Estimates from a network trained on simulations for known or invented materials (not simulated directly)

Crystal	Space group	Method	Room-temperature resistivity [μΩ·cm]
NbAu2	Cmcm	ML-DFT (r2SCAN)	25